Predictions of a model fitted to DFT for known or invented materials (not first-principles results):

ML-DFT-r2SCAN run on B2 Ge1 Ni5 (space group I4/mcm) finished: minimum principal-axis bare plasma energy ħω_p,min = 3.3 eV
ML-DFT-r2SCAN run on Al1 Ca2 Hf2 (space group Cmmm) finished: minimum principal-axis bare plasma energy ħω_p,min = 1.8 eV